Wherever a method is named below, the value is a machine-learned estimate of what it would give, not a calculation or measurement. Some random noise has been added.

System: one Ta atom adsorbed on the sheet and substitutional B on the W site side by side in monolayer WSe2; functional: ML-predicted HSE06; binding energy (separated minus paired, all defects neutral): 4.7 eV.
What does ML-predicted HSE06 give for the pair binding energy (energy of the isolated neutral defects minus that of the neutral pair) of Sb at a site normally held by O with a single Na interstitial as its nearest neighbour in bixbyite In2O3? about 0.6 eV.
The short answer is that the ML-predicted HSE06 neutral-pair binding energy for a single F vacancy immediately neighbouring Pt substituting for Ca in fluorite CaF2 is 0.72 eV.
Density functional theory with ML-predicted HSE06 puts the defect-defect binding energy for the Li_i defect immediately neighbouring Ni on the Ti sublattice in anatase TiO2 (remark: all defects neutral) at about 3.2 eV.
The ML-predicted HSE06 value of the defect-defect binding energy for wurtzite GaN containing the Bi_N substitutional defect and substitutional Ge on the Ga site as nearest neighbours (remark: all defects neutral) is about 0.08 eV.
The table lists the ML-predicted HSE06 neutral complex binding energy for a single Ti atom replacing Zn adjacent to Zr on the Zn sublattice in zinc-blende ZnS as 1.1 eV.
As for a defect pair in La2O3 (P-3m1) with substitutional Cl on the O site next to the Si_La substitutional defect, the neutral-state binding energy with ML-predicted HSE06 comes out at -0.2 eV.
In the ML-predicted HSE06 description of the nearest-neighbour pair of a single C atom replacing In and Se at a site normally held by P in zinc-blende InP, the complex binding energy (sum of the two neutral formation energies minus that of the neutral pair) is about 0.8 eV.
We report the ML-predicted HSE06 pair binding energy for a vacancy on the Se sublattice directly beside an empty Se lattice site in monolayer MoSe2 (remark: all defects neutral) as 1.5 eV.
Question: For Na at an interstitial site in the first coordination shell of a single B interstitial in LaAlO3 (R-3c), what is the neutral-pair binding energy (positive when the pair is more stable than its separate neutral parts) in ML-predicted HSE06? Answer: 0.78 eV.
Applied to the La-on-Ge substitution with the Sn_Ge substitutional defect as its nearest neighbour in quartz-type GeO2 (remark: all defects neutral), ML-predicted HSE06 gives the defect-defect binding energy as about 0.1 eV.
When a pair of adjacent defects in CeO2 (Fm-3m) comprising substitutional Sn on the Ce site and one Na atom in an interstitial position is treated with ML-predicted HSE06, the pairing energy (isolated neutral defects minus neutral pair, positive if bound) is 0.9 eV.
When zinc-blende GaSb with Al at a site normally held by Ga sitting right next to one Hf atom in place of a host Ga atom is treated with ML-predicted HSE06, the neutral-state binding energy is about 0.7 eV.
For the Ta interstitial in the first coordination shell of the Cd-on-Ga substitution in InGaAs2, we find the ML-predicted HSE06 pairing energy (isolated neutral defects minus neutral pair, positive if bound) to be 1.1 eV.
The predicted binding energy (drop in energy from two distant neutral defects to one neutral pair) for a complex of a single Ag interstitial and substitutional O on the As site at nearest-neighbour separation in InGaAs2 (P-4m2), using ML-predicted HSE06, is 0.4 eV.
Here the neutral-pair binding energy (positive when the pair is more stable than its separate neutral parts) for AlN containing Zn on the Al sublattice and N at an interstitial site as nearest neighbours is given by ML-predicted HSE06 as 1.2 eV.
According to ML-predicted HSE06, the defect-pair binding energy for the 1NN complex of interstitial N with Mo substituting for Hf in HfSiO4 (I41/amd) (remark: all defects neutral) equals 2.2 eV.
